Compound	Theory	Remark	Formation energy [eV per atom]
amorphous zinc indium germanium oxide (Zn<sub>0.58</sub>In<sub>0.36</sub>Ge<sub>0.06</sub>O<sub>1.24</sub>)	ML-r²SCAN+rVV10	a learned potential made the glass	-1.7
amorphous Ge-In-Se (20 at.% In and 19 at.% Se, balance Ge)	ML-r²SCAN+rVV10	a learned potential made the glass	0.0
amorphous Se-Si-Ge (36 at.% Si and 25 at.% Ge, balance Se)	ML-r²SCAN+rVV10	a learned potential made the glass	-0.1
amorphous phosphorus silicon niobium gallium oxide (P<sub>0.43</sub>Si<sub>0.35</sub>Nb<sub>0.13</sub>Ga<sub>0.09</sub>O<sub>2.235</sub>)	ML-r²SCAN+rVV10	a learned potential made the glass	-2.6
amorphous S66Zn34 oxide	ML-r²SCAN+rVV10	a learned potential made the glass	-1.8
amorphous Ge38S30Te32	ML-r²SCAN+rVV10	a learned potential made the glass	-0.1
amorphous (Te<sub>0.53</sub>Si<sub>0.47</sub>)O<sub>2</sub>	ML-r²SCAN+rVV10	a learned potential made the glass	-1.9
amorphous As-In (39 at.% In, balance As)	ML-r²SCAN+rVV10	a learned potential made the glass	-0.3
amorphous Ge-S-Te (24 at.% S and 20 at.% Te, balance Ge)	ML-r²SCAN+rVV10	a learned potential made the glass	0.0
amorphous silicon phosphorus boron oxide (Si<sub>0.63</sub>P<sub>0.31</sub>B<sub>0.06</sub>O<sub>2.125</sub>)	ML-r²SCAN+rVV10	a learned potential made the glass	-2.7
amorphous Zn-Y-O (cation ratio Zn:Y = 76:24)	ML-r²SCAN+rVV10	a learned potential made the glass	-2.1
amorphous Al-Ba-O (cation ratio Al:Ba = 81:19)	ML-r²SCAN+rVV10	a learned potential made the glass	-3.3
amorphous Si<sub>0.602</sub>N<sub>0.398</sub>:H (12 at.% H, 2.370 g/cc)	ML-r²SCAN+rVV10	a learned potential made the glass	-0.5
amorphous Hf<sub>28.8</sub>La<sub>5.8</sub>Si<sub>1.8</sub>O<sub>50.9</sub>N<sub>12.7</sub>	ML-r²SCAN+rVV10	a learned potential made the glass	-3.3
amorphous Zr<sub>25.6</sub>Ca<sub>17.1</sub>O<sub>35.6</sub>N<sub>21.8</sub>	ML-r²SCAN+rVV10	a learned potential made the glass	-2.7
amorphous bismuth tellurium zirconium lead oxide (Bi<sub>0.4</sub>Te<sub>0.29</sub>Zr<sub>0.21</sub>Pb<sub>0.1</sub>O<sub>1.7</sub>)	ML-r²SCAN+rVV10	a learned potential made the glass	-1.8
amorphous Se-Sb-Ge (36 at.% Sb and 16 at.% Ge, balance Se)	ML-r²SCAN+rVV10	a learned potential made the glass	-0.1
amorphous S-Sn-Se (28 at.% Sn and 5 at.% Se, balance S)	ML-r²SCAN+rVV10	a learned potential made the glass	-0.2
amorphous hafnium lanthanum aluminum oxide (Hf<sub>0.37</sub>La<sub>0.36</sub>Al<sub>0.27</sub>O<sub>1.685</sub>)	ML-r²SCAN+rVV10	a learned potential made the glass	-3.6
amorphous Ta58Hf42 oxynitride with 13% N	ML-r²SCAN+rVV10	a learned potential made the glass	-3.1
amorphous tellurium indium oxide (Te<sub>0.56</sub>In<sub>0.44</sub>O<sub>1.78</sub>)	ML-r²SCAN+rVV10	a learned potential made the glass	-1.4
amorphous Hf92P4Ta4 oxide	ML-r²SCAN+rVV10	a learned potential made the glass	-3.7
amorphous La60P35Si5 oxide	ML-r²SCAN+rVV10	a learned potential made the glass	-3.3
amorphous C32Al43N25 at 2.122 g/cm³	ML-r²SCAN+rVV10	a learned potential made the glass	-0.4
amorphous H30Ni25C16N29 at 2.721 g/cm³	ML-r²SCAN+rVV10	a learned potential made the glass	0.1
amorphous zinc indium magnesium oxide (Zn<sub>0.52</sub>In<sub>0.29</sub>Mg<sub>0.19</sub>O<sub>1.145</sub>)	ML-r²SCAN+rVV10	a learned potential made the glass	-1.8
amorphous Te65Mo35 oxide	ML-r²SCAN+rVV10	a learned potential made the glass	-1.5
amorphous indium gallium zinc tin oxide (In<sub>0.59</sub>Ga<sub>0.21</sub>Zn<sub>0.13</sub>Sn<sub>0.07</sub>O<sub>1.47</sub>)	ML-r²SCAN+rVV10	a learned potential made the glass	-1.8
amorphous Ta77H23 at 3.464 g/cm³	ML-r²SCAN+rVV10	a learned potential made the glass	0.3
amorphous tantalum titanium strontium oxide (Ta<sub>0.68</sub>Ti<sub>0.25</sub>Sr<sub>0.07</sub>O<sub>2.27</sub>)	ML-r²SCAN+rVV10	a learned potential made the glass	-3.1
amorphous Co-Zr-Ni (36 at.% Zr and 19 at.% Ni, balance Co)	ML-r²SCAN	a learned potential made the glass	-0.1
amorphous hafnium barium zirconium yttrium oxide (Hf<sub>0.53</sub>Ba<sub>0.25</sub>Zr<sub>0.15</sub>Y<sub>0.07</sub>O<sub>1.715</sub>)	ML-r²SCAN+rVV10	a learned potential made the glass	-3.6